Surrogate-model predictions

Migration of the yttrium interstitial in gallium arsenide (space group F-43m, #216) (zinc-blende, q=+1) was studied in ML-predicted hybrid DFT (HSE06), where its migration barrier equals 1.57 eV.
Within ML-DFT (r2SCAN), Hf migration by the vacancy mechanism in BeO (space group P63mc) (wurtzite, on Be's site, paired with a vacancy of Be, charge -2) is found to have a migration barrier of 2.64 eV.
The (Co_i–C_i) defect complex in fluorite ceria was studied in surrogate hybrid DFT (HSE06), where its binding energy for Fermi energy at mid-gap (positive = bound) equals -0.57 eV.
Within ML-estimated hybrid DFT (HSE06), the (Y_Hf–P_Hf) defect complex in ferroelectric orthorhombic hafnium oxide is found to have a binding energy for P_Hf⁻ + Y_Hf⁻ -> (P_Hf-Y_Hf)²⁻ (positive = bound) of 0.1 eV.
B on Zn's site next to Ti on Zn's site in wurtzite ZnO was studied in ML-hybrid DFT (HSE06), where its binding energy for B_Zn⁺ + Ti_Zn²⁺ -> (B_Zn-Ti_Zn)³⁺ (positive = bound) equals -0.63 eV.
The (C_O–Ag_Ga) defect complex in β-gallium oxide (space group C2/m, #12) was studied in ML-hybrid DFT (HSE06), where its binding energy for Ag_Ga²⁻ + C_O⁴⁺ -> (Ag_Ga-C_O)²⁺ (positive = bound) equals 3.88 eV.
Within ML-predicted hybrid DFT (HSE06), the (H_i–Te_C) defect complex in carbon (space group Fd-3m, #227) is found to have a binding energy for neutral defects (positive = bound) of 1.81 eV.
The (S_Si–Pd_Si) defect complex in diamond cubic silicon (space group Fd-3m, #227) was studied in ML-estimated hybrid DFT (HSE06) (remark: shallow levels aren't counted), where its (+/0) charge transition level above the VBM equals 0.67 eV.